Calculated results with some random noise added

[approximate HSE06] 4H-SiC, one F atom in place of a host C atom paired with a single Sc atom replacing Si at nearest-neighbour distance: +2/+1 level relative to the VBM = 1.11 eV
[approximate HSE06] alpha-Al2O3 [R-3c], 1NN complex of F on the O sublattice with Zr occupying one Al site: +2/+1 thermodynamic level (from VBM) = 5.41 eV